Estimated by a model fitted to DFT

surrogate HSE06 run on 4H-SiC, Li atom at an interstitial site beside Ti substituting for Si finished: binding energy at E_F = the conduction band's bottom = 1.06 eV